Estimates from a network trained on simulations for known or invented materials (not simulated directly):

1. δ-ZnCl2(100)/zircon-type GdAsO4(100) interface: ML-r2SCAN+rVV10 (remark: this method failed a lab check) work of separation (WoS) 0.8 J/m^2
2. tetragonal AlCo2Ta2Sb (space group I-42d): ML-r2SCAN high-frequency dielectric constant ε∞ 20
3. a-Se35Ga28Ge23Te14: ML-r2SCAN+rVV10 (remark: a learned potential made the glass) elastic modulus 39 GPa
4. β-Ga2O3/β-Al1.5In0.5O3 on β-AlGaO3(−201): an ML model of a dielectric-dependent hybrid with spin–orbit coupling (remark: this method failed a lab check) valence band step from β-Al1.5In0.5O3 to β-Ga2O3 0.0 eV
5. Co(0001)/polar orthorhombic hafnia-structured HfO2(110): ML-r2SCAN+rVV10 (remark: this method failed a lab check) interfacial cleavage energy 1.8 J/m^2
6. ZnSiAs2 (space group I-42d), Ca on Zn's site, in the growth that favours it most: ML-r2SCAN with HSE06 band edges (remark: further charges may be stable) formation energy (EF = Eg/2) 1.9 eV
7. tetragonal FePt (114) surface (space group P4/mmm): ML-BEEF-vdW, on RPBE's structures energy of adsorption Ead of sulfur at the BEEF-vdW level -1.6 eV
8. In2TiO5 (space group Pnma), In and Ti on each other's sites, charge: 0: ML-r2SCAN site-exchange energy for two neighboring atoms 1.9 eV
9. cubic ZnSe(110) covered by tetragonal InGaP2(112) [zincblende (110)]: ML-r2SCAN+rVV10 with HSE06 band edges valence band step from ZnSe to InGaP2 0.6 eV
10. molybdenum (Mo), dilute W solute: ML-r2SCAN heat of solution ΔH_sol from the pure element -0.2 eV
11. bilayer Bi2PO5(OH): ML-r2SCAN+rVV10 (remark: this method failed a lab check) reversible work of separation per unit interface area 0.44 J/m^2
12. monoclinic Ca2In3Cu3Pt2Fe5 (space group C2), neutral vacant Cu site (VCu), μ_Cu at the Cu-rich limit: ML-r2SCAN+rVV10 ΔEf 0.9 eV
13. orthorhombic Hf2CuKSe5 (space group Cmcm): ML-r2SCAN total (electronic + ionic) dielectric constant 27
14. monoclinic YBa3Sb3 (space group C2/c), vacant Sb site (VSb): ML-HSE06 (remark: further charges may be stable) acceptor ionization energy (0/-1) 1.1 eV
15. R-3m SmSI(0001) on C2/m In2Si2O7(110): ML-r2SCAN+rVV10 (remark: this method failed a lab check) work of separation (WoS) 0.3 J/m^2
16. trigonal TiTeS (space group P-3m1), neutral vacant S site (VS), μ_S at the S-rich limit: ML-r2SCAN+rVV10 ΔEf 2.9 eV
17. hexagonal CuAlMn2Ge4 (space group P63/mmc): ML-r2SCAN ΔEf 0.0 eV atom⁻¹
18. rhombohedral VNb2Si2C2 (0001) surface (space group R-3m): ML-r2SCAN E_vac − EF 5.4 eV
19. orthorhombic palladium metaarsenate (PdAs2O6) (space group Pmna), H interstitial defect (H_i): an ML model of the study of a defect (r2SCAN, against HSE06's band edges) (remark: further charges may be stable) defect formation energy for a midgap Fermi level, minimized over the allowed atomic chemical potentials 1.3 eV
20. orthorhombic calcium stannate (CaSnO3) (space group Imma), Vac_O migration, ion charge: -2, path: the easiest: ML-r2SCAN on a learned potential's paths migration energy ΔEm 0.6 eV
21. tetragonal Ga6CsAs5Te2 (001) surface (space group P-4m2): ML-r2SCAN valence band maximum below the vacuum level 1.4 eV
22. monoclinic nickel thiocyanate (Ni(SCN)2) (space group C2/m): ML-r2SCAN+rVV10 (remark: without LO-TO splitting) maximum zone-center phonon frequency (no LO-TO splitting) 2248 cm-1
23. hexagonal ZnCaOTe (space group P63mc): ML-r2SCAN bulk modulus 57 GPa
24. Cd2FeGaO6 (space group P1): ML-r2SCAN+U (remark: without LO-TO splitting) maximum zone-center phonon frequency (no LO-TO splitting) 664 cm-1
25. hexagonal AlN(10-10)/L-Mg2NF(001) interface: ML-r2SCAN+rVV10 (remark: this method failed a lab check) work of separation (WoS) 1.8 J/m^2
26. rhombohedral SbPbS3 (0001) surface (space group R-3), from the bulk band edges: ML-r2SCAN+rVV10 valence band maximum below the vacuum level 5.3 eV
27. tetragonal AgTmS2 (100) surface (space group P-421m): ML-r2SCAN+rVV10 surface energy per unit area 0.9 J/m^2
28. monoclinic Sb3O4F (110) surface (space group P2/c), from the bulk band edges: ML-HSE06 valence band maximum below the vacuum level 6.2 eV
29. orthorhombic CdHo4S2 (001) surface (space group Cmcm): ML-r2SCAN r2SCAN-calculated hydrogen adsorption energy ΔE_H -1.3 eV
30. cubic MgAl2O4(100)/cubic MgAl2O4(110) interface: ML-r2SCAN+rVV10 (remark: this method failed a lab check) work of separation (WoS) 5.2 J/m^2
31. tetragonal Ga2Cu3NiZr2 (space group P-4m2): ML-r2SCAN unscreened plasma frequency 3.7 eV
32. monoclinic Hg2SeO2F2 (space group P2/c): ML-r2SCAN+rVV10 ΔEf -1.1 eV atom⁻¹